Throughout this document, values are a machine-learned model's estimates of what the named functional would produce, not calculations or measurements. Some random noise has been added.

Applied to the Sc_{i}–W_{Sn} complex in rutile SnO2 (P4_2/mnm, no. 136), ML-predicted HSE06 gives the binding energy (positive if they attract) (between neutral defects) as about 0.4 eV.
Estimated binding energy (neutral pair from neutral constituents, positive if bound) for Bi on O's site next to Ge on Zr's site in ZrSiO4 (I41/amd) (ML-predicted HSE06): about 3.1 eV.
Modelling a vacancy of Sn next to Ag on Sn's site in alpha-SnO (P4/nmm) with ML-predicted HSE06, one finds that the binding energy of the complex for neutral pair from neutral constituents (> 0 is attractive) is -0.3 eV.
Method: ML-predicted HSE06; property: pair stabilization energy (energy saved by combining two neutral defects into a neutral complex); structure: the nearest-neighbour configuration of one Al atom adsorbed on the sheet and the W vacancy in 1L-WSe2; value: 4.2 eV.
ML-predicted HSE06 puts the binding energy E_b for neutral pair from neutral constituents (positive means attraction) for a Sn_Zr-Bi_O pair in monoclinic O2Zr (No. 14) at about 0.5 eV.
Within ML-predicted HSE06, the complex binding energy (neutral defects, positive if bound) for the Na_i–P_O complex in monoclinic HfO2 comes to 3.2 eV.
Evaluating the association energy (neutral pair from neutral constituents, energy cost of separating the pair) for the bromine–cadmium complex (BrF–CdCa) in cubic calcium difluoride with ML-predicted HSE06 gives 1.23 eV.
The predicted pairing energy (isolated neutral defects minus neutral pair, positive if bound) for one Zn atom adsorbed on the sheet paired with an added Al atom on top of the layer at nearest-neighbour distance in 1L-WS2, using ML-predicted HSE06, is 1.60 eV.
Estimated pair binding energy (> 0 is attractive) for neutral defects for As on O's site next to Ru on Ge's site in rutile GeO2 (P42/mnm) (ML-predicted HSE06): 1.4 eV.
